Approximate values: calculated results with some random noise added.

Going by approximate r²SCAN, the relative energy E_rel at the indium site in the 1st atomic plane of InP (main interface site taken as zero) for Cd in place of Ga or In at the interface of In0.5Ga0.5As on InP(001) (1.43×10¹⁴ per cm²) should be about 0.05 eV.
The entry for F on O's site next to Ti on Al's site in alpha-Al2O3 (R-3c) records the approximate r²SCAN energy of the lowest-lying structure found with net charge +2 and pair distance 4.33 Å, referenced to the closest pair as -0.37 eV.
If approximate r²SCAN is used for N substituting for As at the AlAs/GaAs(001) heterointerface (0.78×10¹⁴ per cm²), the resulting shift in band alignment of AlAs with respect to GaAs is about 0.0 eV.
Within approximate r²SCAN, the energy of the lowest-lying structure found with net charge 0 and pair distance 4.5 Å, referenced to the closest pair for the lanthanum-fluorine pair (La_Zr–F_O) in monoclinic HfZrO4 (Pc, an ordered alloy) comes to 0.2 eV.
The solute energy within In0.5Al0.5P referenced to that within In0.5Ga0.5P that approximate HSE06 assigns to Sn_Al, Sn_Ga or Sn_In at the In0.5Al0.5P/In0.5Ga0.5P(001) interface (1.55×10¹⁴ per cm²) is 0.0 eV.
What does approximate r²SCAN give for the activation barrier for 3D migration (upper bound) of migration of the beryllium interstitial in rutile SnO2 (charge state +2)? about 2.52 eV.
Turning to the vacancy-zinc pair (V_As–Zn_Ga) in ZB GaAs, the approximate r²SCAN metastable transition level ε(+/0) measured from the VBM amounts to about -0.68 eV.
